A fitted model's guesses.

We ran ML-r2SCAN+U and HSE06 on SrCaMnSnO5 (space group C2) and found that its max. longitudinal piezo coefficient e is 0.84 C/m2. We ran ML-DFT-r2SCAN on Sn2CdGeSeS3 (space group Cm) and found that its max. longitudinal piezo coefficient e is 1.15 C/m2. We ran ML-DFT-r2SCAN on Pr4Er2O4Se5 (space group P1) and found that its max. longitudinal piezo coefficient e is 0.47 C/m2. When SrLaPS (space group R3m) is calculated with ML-r2SCAN+rVV10 and r2SCAN, the max. longitudinal piezo coefficient e is 0.18 C/m2. We ran ML-r2SCAN+U and HSE06 on Ba3YNi2O9 (space group P3m1) and found that its max. longitudinal piezo coefficient e is 0.36 C/m2. When CaSi7N10 (space group Pc) is calculated with ML-DFT-r2SCAN, the max. longitudinal piezo coefficient e is 1.15 C/m2. We ran ML-r2SCAN+U and HSE06 on SrCaHgGaO5 (space group C2) and found that its max. longitudinal piezo coefficient e is 0.44 C/m2. When Sm10CuRh5S27 (space group R3c) is calculated with ML-DFT-r2SCAN, the max. longitudinal piezo coefficient e is 0.80 C/m2. We ran ML-DFT-r2SCAN on Ag3Cu3P2Se8 (space group P1) and found that its max. longitudinal piezo coefficient e is 0.19 C/m2. When CsGa2O4 (space group Ama2) is calculated with ML-DFT-r2SCAN, the max. longitudinal piezo coefficient e is 0.35 C/m2. When BaPbIrO6 (space group P312) is calculated with ML-r2SCAN+U and HSE06, the max. longitudinal piezo coefficient e is 0.23 C/m2. When Ba4OBr6 (space group P63mc) is calculated with ML-r2SCAN+rVV10 and r2SCAN, the max. longitudinal piezo coefficient e is 0.28 C/m2. We ran ML-DFT-r2SCAN on Li2CdGeSeS3 (space group Cm) and found that its max. longitudinal piezo coefficient e is 0.26 C/m2. When PdTiO4 (space group I41md) is calculated with ML-DFT-r2SCAN, the max. longitudinal piezo coefficient e is 0.50 C/m2. When BaMgO2 (space group P3121) is calculated with ML-DFT-r2SCAN, the max. longitudinal piezo coefficient e is 0.65 C/m2. When Sr3V6Ni9O32 (space group P1) is calculated with ML-r2SCAN+U and HSE06, the max. longitudinal piezo coefficient e is 0.69 C/m2.